Estimates from a network trained on simulations for known or invented materials

We ran ML-HSE06 hybrid DFT on arsenic on the antimony site (AsSb) in Ga2SbAs3 [Cmc21, #36] (remark: further charges may be stable) and found that its (1+/0) defect level above the top of the valence band is 0.01 eV.